Machine-learning estimates, not calculations

According to ML-predicted r²SCAN+rVV10, a CoSn (10-10)/TiGe2 (010) stack has a work of separation of 2.51 J/m^2.

According to ML-predicted r²SCAN+rVV10, a HfN (100)/MnIr (112) stack has a work of separation of 3.08 J/m^2.

At the ML-predicted r²SCAN+rVV10 level, a LaZn (110)/ZrS3 (001) stack (remark: this method failed a lab check: work of separation) shows a work of separation of 2.1 J/m^2.

At the ML-predicted r²SCAN+rVV10 level, a ZrB2 (10-11)/RuO2 (110) stack shows a work of separation of 3.16 J/m^2.

According to ML-predicted r²SCAN+rVV10, an Ar (111)/RbHoS2 (0001) stack has a work of separation of 0.07 J/m^2.

According to ML-predicted r²SCAN+rVV10, a SrGd2O4 (001)/RbBr (110) stack has a work of separation of 0.43 J/m^2.

According to ML-predicted r²SCAN+rVV10, P4/mmm TiAlN2(001) [rock salt (100)] on Fm-3m Li2Se(111) (remark: this method failed a lab check: work of separation) has a work of separation of 0.7 J/m^2.

At the ML-predicted r²SCAN+rVV10 level, a ThTe (100)/Ir2P (100) stack shows a work of separation of 6.33 J/m^2.

At the ML-predicted r²SCAN+rVV10 level, P2/c Lu2WO6(001) on P21/m ZrSe3(001) shows a work of separation of 0.4 J/m^2.

According to ML-predicted r²SCAN+rVV10, an YGe (111)/hexagonal CuAlO2 (10-10) stack (remark: this method failed a lab check: work of separation) has a work of separation of 1.29 J/m^2.

According to ML-predicted r²SCAN+rVV10, an AlP (110)/KZnF3 (100) stack has a work of separation of 1.62 J/m^2.

At the ML-predicted r²SCAN+rVV10 level, a CaTiO3 (010)/YScO3 (001) stack shows a work of separation of 1.6 J/m^2.